Within ML-r2SCAN+rVV10, amorphous Ge$_{14}$Te$_{23}$Se$_{63}$ (at.%) (remark: a learned potential made the glass) is found to have an E of 15 GPa. amorphous (HfO$_{2}$)$_{0.675}$(Al$_{2}$O$_{3}$)$_{0.212}$(Nb$_{2}$O$_{5}$)$_{0.113}$ was studied in ML-r2SCAN+rVV10 (remark: a learned potential made the glass), where its E equals 140 GPa. Within ML-r2SCAN+rVV10, amorphous In$_{16}$Ge$_{38}$Se$_{30}$S$_{16}$ (at.%) (remark: a learned potential made the glass) is found to have an E of 38 GPa. amorphous Zn$_{15}$Ge$_{4}$As$_{10}$Se$_{71}$ (at.%) was studied in ML-r2SCAN+rVV10 (remark: a learned potential made the glass), where its E equals 18 GPa. amorphous Si$_{0.68}$B$_{0.32}$O$_{1.455}$N$_{0.257}$ was studied in ML-r2SCAN+rVV10 (remark: a learned potential made the glass), where its E equals 66 GPa. Within ML-r2SCAN+rVV10, amorphous As$_{14}$Sb$_{32}$Se$_{54}$ (at.%) (remark: a learned potential made the glass) is found to have an E of 19 GPa. amorphous Ge$_{36}$Si$_{12}$Sb$_{17}$Se$_{35}$ (at.%) was studied in ML-r2SCAN+rVV10 (remark: a learned potential made the glass), where its E equals 35 GPa. amorphous Co$_{59}$Ni$_{29}$Nb$_{12}$ (at.%) was studied in ML-r2SCAN (remark: a learned potential made the glass; the modulus is about 15% above a fully relaxed glass's), where its E equals 152 GPa. Within ML-r2SCAN+rVV10, amorphous (In$_{2}$O$_{3}$)$_{0.651}$(Ga$_{2}$O$_{3}$)$_{0.119}$(ZnO)$_{0.165}$(Al$_{2}$O$_{3}$)$_{0.064}$ (remark: a learned potential made the glass) is found to have an E of 109 GPa. amorphous In$_{29}$Si$_{14}$Sb$_{25}$Te$_{32}$ (at.%) was studied in ML-r2SCAN+rVV10 (remark: a learned potential made the glass), where its E equals 33 GPa. Within ML-r2SCAN+rVV10, amorphous Hf40Si31Al29 oxynitride with 35% N (remark: a learned potential made the glass) is found to have an E of 154 GPa. amorphous Sc$_{79}$Al$_{21}$ (at.%, 3.028 g/cm3) was studied in ML-r2SCAN+rVV10 (remark: a learned potential made the glass), where its E equals 104 GPa. Within ML-r2SCAN+rVV10, amorphous Hf90Lu10 oxynitride with 7% N (remark: a learned potential made the glass) is found to have an E of 151 GPa. Within ML-r2SCAN+rVV10, amorphous Ga$_{6}$Si$_{47}$Te$_{10}$Se$_{37}$ (at.%) (remark: a learned potential made the glass) is found to have an E of 36 GPa. amorphous (SnO$_{2}$)$_{0.643}$(In$_{2}$O$_{3}$)$_{0.17}$(GeO$_{2}$)$_{0.129}$(SiO$_{2}$)$_{0.058}$ was studied in ML-r2SCAN+rVV10 (remark: a learned potential made the glass), where its E equals 113 GPa. amorphous Co$_{84}$Al$_{11}$W$_{5}$ (at.%) was studied in ML-r2SCAN (remark: a learned potential made the glass; the modulus is about 15% above a fully relaxed glass's), where its E equals 162 GPa.